crystal, symmetry, theory, remark, result
LiBe2InS4, I-4, ML-r2SCAN+rVV10, -, predicted E_gap 3.17 eV
NbIBr2Cl, Immm, ML-DD-r2SCANH with spin-orbit coupling, -, predicted E_gap 2.22 eV
Ga0.75Sb0.25 glass, -, ML-r2SCAN+D3, a learned potential made the glass, predicted energy gap excluding band tails 1.42 eV
ordered ZnTe0.75Se0.25, Pmm2, "ML-HSE06 with spin-orbit coupling where it matters, averaged at 300 K, over all directions", -, average effective mass of holes with the HSE06 hybrid functional 0.40 m_e